Surrogate-model predictions

formula	symmetry	system	theory	remark	result
zircon-type hafnium silicate	-	Te(O)–Zn(Si) pair	surrogate hybrid DFT (HSE06)	shallow levels aren't counted	acceptor level (-1/0) above E_v 2.97 eV
rutile tin dioxide	P42/mnm, #136	Al(Sn)–La(Sn) pair	surrogate hybrid DFT (HSE06)	shallow levels aren't counted	donor level (0/+1) above E_v 0.47 eV
ferroelectric orthorhombic hafnium oxide	-	Se(O)–Ta(Hf) pair	ML-hybrid DFT (HSE06)	shallow levels aren't counted	transition level (+5/+7) above E_v 0.43 eV
HfZrO4	Pc	Al on Zr's site next to W on Hf's site, an ordered alloy	estimated hybrid DFT (HSE06)	shallow levels aren't counted	double donor level (+1/+2) above E_v 0.68 eV
rhombohedral LaAlO3	R-3c	Ti on Al's site next to a vacancy of La	ML-estimated hybrid DFT (HSE06)	shallow levels aren't counted	acceptor level (-1/0) above E_v 0.53 eV
hexagonal lanthanum oxide	-	B(La)–Ga(La) pair	surrogate hybrid DFT (HSE06)	shallow levels aren't counted	double donor level (+1/+2) above E_v 0.65 eV
theta-Al2O3	C2/m	O on Al's site next to interstitial Cu	ML-predicted hybrid DFT (HSE06)	shallow levels aren't counted	triple donor level (+2/+3) above E_v 0.81 eV
aluminum arsenide	-	Lu(Al)–P(Al) pair	ML-estimated hybrid DFT (HSE06)	shallow levels aren't counted	donor level (0/+1) above E_v 1.18 eV
bixbyite indium oxide	Ia-3, #206	N(O)–P(In) pair	ML-estimated hybrid DFT (HSE06)	shallow levels aren't counted	transition level (+5/+6) above E_v 0.19 eV
beta-Si3N4	P63/m	As on N's site next to Ca on Si's site	estimated hybrid DFT (HSE06)	shallow levels aren't counted	double acceptor level (-2/-1) above E_v 3.18 eV
alpha-quartz germanium dioxide	P3121, #152	Al(Ge)–Mg(Ge) pair	ML-hybrid DFT (HSE06)	shallow levels aren't counted	acceptor level (-1/0) above E_v 2.02 eV
monoclinic zirconia	-	Re(Zr)–F(i) pair	estimated hybrid DFT (HSE06)	shallow levels aren't counted	double acceptor level (-2/-1) above E_v 4.91 eV
beta-Ga2O3	C2/m	Hf on Ga's site next to Na on Ga's site	ML-estimated hybrid DFT (HSE06)	shallow levels aren't counted	double donor level (+1/+2) above E_v 0.28 eV
α-SnO	P4/nmm	Y on Sn's site next to interstitial Be	ML-predicted hybrid DFT (HSE06)	shallow levels aren't counted	double donor level (+1/+2) above E_v 0.54 eV
wurtzite GaN	P63mc	Sr on Ga's site next to a vacancy of Ga	estimated hybrid DFT (HSE06)	shallow levels aren't counted	acceptor level (-1/0) above E_v 1.58 eV
Cu2O	Pn-3m	Ti on Cu's site next to interstitial Cl	estimated hybrid DFT (HSE06)	shallow levels aren't counted	donor level (0/+1) above E_v 0.36 eV
3C-silicon carbide	F-43m, #216	arsenic on the silicon site neighboring vanadium on the carbon site	estimated hybrid DFT (HSE06)	shallow levels aren't counted	donor level (0/+1) above E_v 2.04 eV
InGaZnO₄ (IGZO)	P2/m	K dopant on a Zn site next to a B dopant on an In site, ordered alloy	surrogate hybrid DFT (HSE06)	shallow levels aren't counted	double donor level (+1/+2) above E_v 0.11 eV
indium phosphide	-	B(In)–Si(P) pair	ML-predicted hybrid DFT (HSE06)	shallow levels aren't counted	transition level (-1/+2) above E_v 0.05 eV
tetragonal strontium titanate	-	V(Sr)–Ni(i) pair	surrogate hybrid DFT (HSE06)	shallow levels aren't counted	transition level (0/+2) above E_v 0.64 eV
α-quartz silica	P3221, #154	Ca(Si)–F(O) pair	ML-predicted hybrid DFT (HSE06)	shallow levels aren't counted	donor level (0/+1) above E_v 1.38 eV
h-BN	P63/mmc	C on N's site next to Ca on B's site	surrogate hybrid DFT (HSE06)	shallow levels aren't counted	triple donor level (+2/+3) above E_v 0.38 eV
alpha-calcium fluoride	-	Nb(Ca)–W(Ca) pair	ML-hybrid DFT (HSE06)	shallow levels aren't counted	triple donor level (+2/+3) above E_v 4.84 eV
aluminum nitride	-	Fe(Al)–Na(Al) pair	estimated hybrid DFT (HSE06)	shallow levels aren't counted	donor level (0/+1) above E_v 0.51 eV